Throughout this document, values are a machine-learned model's estimates of what the named functional would produce, not calculations or measurements. Some random noise has been added.

Applied to P on Ge's site next to Sn on Ge's site in diamond-cubic Ge (Fd-3m), estimated HSE06 hybrid DFT gives the binding energy (positive if they attract) (between neutral defects) as 0.6 eV.
Here the dopant segregation energy (best interface site relative to the semiconductor interior, negative if the interface is preferred) for an extra chlorine atom between lattice sites at an interface site in the Pd/Si(110) stack (remark: an idealized interface) is given by estimated r2SCAN meta-GGA as -2.9 eV.
As for the complex formed by a substitutional strontium impurity at the gallium site and a substitutional calcium impurity at the gallium site in cubic GaAs, the E_bind for neutral pair from neutral constituents (positive if bound) with estimated HSE06 hybrid DFT comes out at 0.8 eV.
The estimated r2SCAN meta-GGA interfacial segregation energy for In on Ge(110) with magnesium substituting for Ge at the interface (remark: an idealized interface) is -1.2 eV.
In estimated r2SCAN meta-GGA, the relaxed separation energy per unit area associated with W(110) on MgO(001) with titanium at a dose of 6.8e14 cm^-2 where the two meet (remark: not checked against measurements) is 1.11 J/m².
Note on Hf_Si–La_Ge in zinc-blende Si0.5Ge0.5 (No. 216, chemically ordered alloy): E_bind (neutral pair from neutral constituents, positive means attraction) with estimated HSE06 hybrid DFT is 2.8 eV.
According to estimated HSE06 hybrid DFT, the association energy (neutral pair from neutral constituents, positive means attraction) for a Hf vacancy next to a W-for-Hf substitution in ferroelectric orthorhombic HfO2 equals 2.71 eV.
What does estimated HSE06 hybrid DFT give for the pairing energy (positive means attraction) for neutral pair from neutral constituents of the tantalum–magnesium complex (Ta_Si–Mg_Si) in diamond cubic silicon? 2.41 eV.
What does estimated r2SCAN meta-GGA give for the segregation energy (negative when the best interface site is more stable than a site inside the semiconductor) of silicon on a host lattice site at an interface site in the La (fcc)/Ge(111) stack (remark: an idealized interface)? about 0.16 eV.
The estimated r2SCAN meta-GGA interfacial work of separation (both surfaces relaxed, impurity retained by the one that binds it more strongly) for the interface between Cd(0001) and V-ended VB2(0001) containing 7.4e14 atoms/cm² of chlorine (remark: not checked against measurements) is 0.3 J/m².
Estimated HSE06 hybrid DFT puts the E_bind for neutral defects (> 0 is attractive) for the (C_{i} + Li_{Zn}) complex in wurtzite zinc oxide at about 2.0 eV.
The predicted pair binding energy for neutral pair from neutral constituents (energy cost of separating the pair) for Bi on Ge's site next to S on Ge's site in zinc-blende SiGe (F-43m, an ordered alloy), using estimated HSE06 hybrid DFT, is 0.5 eV.
The short answer is that the estimated HSE06 hybrid DFT pairing energy (neutral pair from neutral constituents, > 0 is attractive) for the silicon-molybdenum pair (Si_In–Mo_i) in CuAu-type In0.5Ga0.5As (chemically ordered alloy) is 0.31 eV.
The segregation energy (dopant energy at the best interface site minus that inside the semiconductor) that estimated r2SCAN meta-GGA assigns to an interstitial hafnium atom at an interface site in the IrGe (MnP type)/Si(111) stack (remark: an idealized interface) is -3.7 eV.
Result for C at a substitutional site neighboring vanadium at a substitutional site in Si (silicon), estimated HSE06 hybrid DFT level, binding energy (positive if they attract) (between neutral defects): 1.5 eV.
For reference, the estimated HSE06 hybrid DFT binding energy Eb (neutral pair from neutral constituents, isolated defects minus complex) for a Li_i-Pt_Ge pair in zinc-blende SiGe (ordered alloy structure) is 1.8 eV.
